Task: estimate the ML-r2SCAN+rVV10 result for a-Ge22Ga31P11Te36 (remark: a learned potential made the glass).
Answer: gravimetric density 5.19 g/cc

Task: estimate the ML-DFT (r2SCAN) result for a-C45Hf40Mo15 (remark: a learned potential made the glass).
Answer: gravimetric density 11.09 g/cc

Task: estimate the ML-DFT (r2SCAN) result for Fe39B36Co14Zr11 metallic glass (remark: a learned potential made the glass).
Answer: gravimetric density 7.03 g/cc

Q: What does ML-r2SCAN+rVV10 give for amorphous 47.4In2O3-28.1Al2O3-24.6SiO2 (mol%) (remark: a learned potential made the glass)?
A: The gravimetric density is 5.16 g/cc.

Task: estimate the ML-r2SCAN+rVV10 result for amorphous 20.5Al2O3-37.3TiO2-33.7HfO2-8.4SrO (mol%) (remark: a learned potential made the glass).
Answer: gravimetric density 5.50 g/cc

Q: What does ML-DFT (r2SCAN) give for amorphous Zr24B20Co36Mo20 (remark: a learned potential made the glass)?
A: The gravimetric density is 7.95 g/cc.

Q: What does ML-r2SCAN+rVV10 give for amorphous 75.8SiO2-17.4P2O5-6.8Y2O3 (mol%) (remark: a learned potential made the glass)?
A: The gravimetric density is 2.60 g/cc.

Q: What does ML-DFT (r2SCAN) give for amorphous Fe63P29Si8 (remark: a learned potential made the glass)?
A: The gravimetric density is 6.54 g/cc.